{"formula": "barium sulfate", "sg": "P6422, no. 181", "xc": "ML-r²SCAN", "static εr": 6.42}
{"formula": "ScGaO3", "sg": "R3m", "case": "temperature: 300", "xc": "ML-r²SCAN", "average lattice thermal conductivity κL at 300 K without isotope scattering (Boltzmann transport equation, r2SCAN) [W/m-K]": 18.3}
{"formula": "magnesium aluminum oxide", "sg": "R-3m, no. 166", "case": "Na-on-Mg substitution (NaMg)", "xc": "ML-DD-RSH-CAM", "remark": "further charges may be stable", "(+/0) defect level above the top of the valence band [eV]": 1.12}
{"formula": "ordered Ba1.5Sr1.5SbN", "sg": "P63/mmc, no. 194", "case": "C-on-N substitution (CN), in the growth limit that most favours this defect", "xc": "ML-r2SCAN+rVV10 with HSE06 band edges", "remark": "further charges may be stable", "defect formation energy E^f for a mid-gap Fermi level [eV]": 2.11}